Surrogate-model predictions

crystal; symmetry; system; method; binding energy of the complex ((Si(Hf)–W(Hf))^•• formed from Si(Hf)^× + W(Hf)^••, isolated defects minus complex) [eV]
polar orthorhombic hafnium oxide; Pca21; W-Si pair (WHf–SiHf); estimated HSE06; 0.74